Estimated by a model fitted to DFT

- W₅Si₃(110) with a NbIr(100) overlayer: ML-predicted r²SCAN+rVV10 ideal work of separation (W_sep) 5 J m⁻²
- P-3m1 SrZn2As2(10-11) on Ibam Ba2ZnAs2(110): ML-predicted r²SCAN+rVV10 ideal work of separation (W_sep) 0.6 J m⁻²
- GdTaO₄(001) with a ZrB₁₂(100) overlayer: ML-predicted r²SCAN+rVV10 (remark: this method failed a lab check: work of separation) ideal work of separation (W_sep) 2.1 J m⁻²
- BaNiO₃(101̄0) with a Mo₂GaC(0001) overlayer: ML-predicted r²SCAN+rVV10 (remark: this method failed a lab check: work of separation) ideal work of separation (W_sep) 2.5 J m⁻²
- HfO₂(010) (Pbca) with a Nb₃Te₄(101̄0) overlayer: ML-predicted r²SCAN+rVV10 (remark: this method failed a lab check: work of separation) ideal work of separation (W_sep) 1.3 J m⁻²
- In₄Sn₃O₁₂(011̄) with a SrMg₂N₂(0001) overlayer: ML-predicted r²SCAN+rVV10 ideal work of separation (W_sep) 2.1 J m⁻²
- GeSe(100) with a CrB₄(001) overlayer: ML-predicted r²SCAN+rVV10 (remark: this method failed a lab check: work of separation) ideal work of separation (W_sep) 1.5 J m⁻²
- PtGe(001) with an In(110) overlayer: ML-predicted r²SCAN+rVV10 ideal work of separation (W_sep) 1.6 J m⁻²